InSbS glass (atomic ratio In:Sb:S = 2:2:96); ML-r2SCAN+rVV10 (remark: a learned potential made the glass); density 2.18 g/cc
ZrSbSe glass (atomic ratio Zr:Sb:Se = 32:49:19); ML-r2SCAN+rVV10 (remark: a learned potential made the glass); density 6.19 g/cc
Cu₂ThSe₃ (space group C2/m, monoclinic); ML-DFT-r2SCAN; me* 0.86 m_e
Pt (space group Fm3̄m, cubic), Cu at infinite dilution; ML-DFT-r2SCAN; solution energy relative to the elemental solute -0.45 eV
ZnSnAsP (space group I2₁2₁2₁, orthorhombic), Al substitutional on Sn; ML-DFT-HSE06 (remark: further charges may be stable); (1−/0) thermodynamic transition level above the valence band edge 0.02 eV
Cs₃InSbAs (space group Cmcm, orthorhombic), (1 1 1) surface; ML-r2SCAN+rVV10; VBM depth below vacuum 2.36 eV
Co16Si15P (space group P3), (2-1-11) surface; ML-DFT-r2SCAN; electron work function 4.88 eV
Sm₃GaSe₄ (space group Fm3̄m, cubic); ML-DFT-r2SCAN; B0 61 GPa
La₇ThZr₂₈Sc₈O (space group C2, monoclinic); ML-DFT-r2SCAN; shear modulus of elasticity 34.4 GPa
La₃₂Hf₄Sr₄O₆₀ glass; ML-r2SCAN with HSE06's shift (remark: a learned potential made the glass; this method failed a lab check); predicted Tauc gap 4.91 eV
MgAu₂Zn (space group P6/m, hexagonal); ML-DFT-r2SCAN; plasma frequency 6.79 eV
ScSi3N5 (space group P212121), Zn on Sc's site; ML-DFT-HSE06 (remark: further charges may be stable); (1−/0) thermodynamic transition level above the valence band edge 0.88 eV
Li₅Ge₄ (space group Amm2, orthorhombic), (3 1 1) surface; ML-DFT-r2SCAN; surface energy per unit area 0.58 J m⁻²
Cu₂MnHfS₄ (space group P6₃/m, hexagonal); ML-HSE06 with spin-orbit coupling where it matters, averaged at 300 K, over all directions; HSE06 mean hole effective mass mh* 1.43 m_e
cubic cadmium selenide (111)A grown on tetragonal bismuth oxyselenide (101); ML-r2SCAN+rVV10 with HSE06 band edges; valence band discontinuity ΔEv (positive if higher in CdSe) 0.15 eV
Na₃NdAs (space group P4/nmm, tetragonal); ML-DFT-r2SCAN; shear modulus of elasticity 9.6 GPa
face-centered cubic silver(111)/tetragonal barium orthoplumbate (112), lattice match 3; ML-r2SCAN+rVV10 with HSE06 band edges (remark: this method failed a lab check); Schottky barrier height for electrons 0.23 eV
Th5N6F2 (space group R-3m), neutral N vacancy, N-rich; ML-DFT-r2SCAN; formation energy 4.02 eV
RhBS3 (space group R-3c); ML-PBE0; static dielectric constant ε0 10.4
YBiZnSiO₆ (space group Pc, monoclinic); ML-DFT-r2SCAN; shear modulus of elasticity 62 GPa
In3AlAs4 (space group P-43m), C on As's site; ML-DFT-HSE06 (remark: further charges may be stable); (1−/0) thermodynamic transition level above the valence band edge 0.04 eV
tetragonal tin monoxide (001) grown on tetragonal InPS₄(100); ML-r2SCAN+rVV10 with HSE06 band edges; valence band discontinuity ΔEv (positive if higher in SnO) 2.57 eV
Mg₂₆.₇Ta₇Si₆.₂Ti₁.₂O₅₈.₉ glass; ML-DFT-r2SCAN (remark: a learned potential made the glass); form. energy -2.94 eV atom⁻¹
aluminum(100)/monolayer hafnium diselenide junction; ML-r2SCAN+rVV10 with HSE06 band edges (remark: this method failed a lab check); Schottky barrier height for electrons 0.26 eV
InAl₃Sb₄ (space group P4̄3m, cubic), temperature: 300; ML-r2SCAN+rVV10; lattice contribution to the thermal conductivity at 300 K (directional average, single isotope per element, r2SCAN + BTE) 22.2 W/m-K
Al₀.₆₂₅Ga₀.₃₇₅As₀.₉₃₇₅P₀.₀₆₂₅/AlAs₀.₆₂₅P₀.₃₇₅, pseudomorphic on InAs(110); ML-HSE06 + spin-orbit coupling (remark: this method failed a lab check); conduction band discontinuity ΔEc (positive if higher in AlAs₀.₆₂₅P₀.₃₇₅) 0.01 eV
Al₂₂.₂Si₈.₈Y₇.₃O₆₁.₈ glass; an ML model of a learned potential; density 3.24 g/cc
amorphous Al83Mo17 oxynitride with 11% N; ML-r2SCAN+rVV10 (remark: a learned potential made the glass); energy of formation from the elements -2.84 eV atom⁻¹
MgGa₂O₄ (space group C2/c, monoclinic), (4 0 1̄) surface, from the bulk band edges; ML-DFT-HSE06; VBM depth below vacuum 8.39 eV
Pm-3m YPd3(110) on Immm RbO(001); ML-r2SCAN+rVV10 with HSE06 band edges (remark: this method failed a lab check); Schottky barrier height for electrons 2.42 eV
Au₇Al₄S₁₀ (space group Ibam, orthorhombic); ML-DFT-r2SCAN; predicted band gap Eg 0.00 eV
Sc₇Zr₈N₁₆ (space group R3̄m, rhombohedral), (0001) surface; ML-DFT-r2SCAN; surface energy per unit area 0.48 J m⁻²